Machine-learning estimates, not calculations

aluminum(001) coating on corundum-structured alumina(11−20) by ML-estimated r²SCAN+rVV10 (remark: this method failed a lab check: a work of adhesion's change between two substrates) → interfacial work of separation 1.28 J m⁻²